Machine-learning estimates, not calculations

1. orthorhombic NiGe(101) with an orthorhombic PtGe2(010) overlayer: ML-r2SCAN+rVV10 ideal work of separation (W_sep) 2.1 J/m^2
2. tetragonal Ba4Sb2O(001) with an orthorhombic Bi2SiO5(100) overlayer: ML-r2SCAN+rVV10 ideal work of separation (W_sep) 1.4 J/m^2